Formula  Method  Remark  Formation energy [eV atom⁻¹]
a-In₂₉Sb₄Se₆₇  ML-r2SCAN+rVV10  a learned potential made the glass  -0.43
amorphous In61Ga22Hf17 oxide  ML-r2SCAN+rVV10  a learned potential made the glass  -2.20